Surrogate-model predictions

## alpha-Al2O3, B_Al-Co_i pair
ML-estimated HSE06 results
remark: shallow levels aren't counted
position of the +2/+1 level above the VBM: 3.38 eV

## 4H-SiC, Ni_i interstitial beside B on the C site
estimated HSE06 results
energy lowering upon pairing, B_C(0) + Ni_i(+1) → B_C–Ni_i(+1): 1.61 eV

## monoclinic HfO2 (space group P21/c), Ta at a Hf site next to Ti replacing a Hf atom
surrogate HSE06 results
binding energy for Ta_Hf(+1) + Ti_Hf(-1) → Ta_Hf–Ti_Hf(0): 0.34 eV

## wurtzite GaN, Fe on Ga's site next to interstitial C
ML-estimated HSE06 results
energy lowering upon pairing, Fe_Ga(0) + C_i(0) → Fe_Ga–C_i(0): 0.96 eV